# Output of a DFT surrogate (not first-principles results)

Formula & Symmetry & Method & B$_0$ [GPa] \\
\hline
Cu$_2$Na$_3$Se$_3$Zn & Pm, No. 6 & ML-r2SCAN & 38 \\